| Crystal | Space group | Method | Remark | Estimated band gap [eV] |
|---|---|---|---|---|
| K$_{4}$UNb$_{3}$CuSeO$_{15}$ | R3 | ML-HSE06 | - | 2.3 |
| K$_{2}$NaGaAs$_{2}$ | Ibam | ML-HSE06 | - | 1.6 |
| Ni$_{2}$SiAs | P2$_{1}$/c | ML-HSE06 | - | 0.0 |
| Au$_{2}$Hf$_{2}$O$_{5}$ | C2 | ML-HSE06 | - | 2.1 |
| YBa$_{2}$S$_{4}$ | Imma | ML-HSE06 with spin-orbit coupling | - | 0.6 |
| HfV7O20 | P1 | ML-HSE06 | - | 2.0 |
| PbSe$_{2}$O$_{6}$ | Cmcm | ML-DD-r2SCANH with spin-orbit coupling | - | 4.5 |
| F$_{4}$TlO$_{5}$ | I4 | ML-HSE06 | - | 2.0 |
| La$_{2}$ScRhO$_{6}$ | P2$_{1}$/c | ML-HSE06 | - | 3.5 |
| MnTl$_{12}$Co$_{3}$Cl$_{20}$ | P2$_{1}$/c | ML-HSE06 | - | 2.8 |
| La$_{3}$LiSnTe$_{7}$ | P6$_{3}$ | ML-HSE06 | - | 1.4 |
| Eu$_{5}$Y$_{5}$Sb$_{2}$Se$_{10}$ | C2/m | ML-HSE06 | - | 0.5 |
| NiGeRuO$_{5}$ | Cc | ML-HSE06 | - | 1.8 |
| KAc(SO$_{4}$)$_{2}$ | P2$_{1}$/m | ML-HSE06 | - | 7.8 |
| MoPd6Au | P4/mmm | ML-HSE06 | - | 0.0 |
| RbU(SO4)2 | Pm-3n | ML-HSE06 | - | 3.6 |
| BaCr(BO$_{3}$)$_{2}$ | P$\bar{1}$ | ML-HSE06 | - | 1.7 |
| HoCuTeS | P3m1 | ML-HSE06 | 4f levels left out | 1.7 |
| B$_{2}$CdCoO$_{6}$ | R$\bar{3}$ | ML-HSE06 | - | 2.4 |
| RbIn(SO$_{4}$)$_{2}$ | R$\bar{3}$ | ML-HSE06 | - | 6.2 |
| Sr2Ga2SiO7 | P21 | ML-G0W0 from HSE06 with spin-orbit coupling | - | 6.9 |
| ScOF (scandium oxyfluoride) | Pca2$_{1}$ | ML-HSE06 | - | 6.4 |
| Y(OH)Br$_{2}$ | P6$_{3}$cm | ML-HSE06 | - | 5.0 |
| Ba4OCl6 | P63mc | ML-HSE06 | - | 6.0 |